According to ML-GGA-PBEsol, the (001) surface of MgV3Cu4GeSb3 in P2/m has a surface energy of 0.76 J/m2.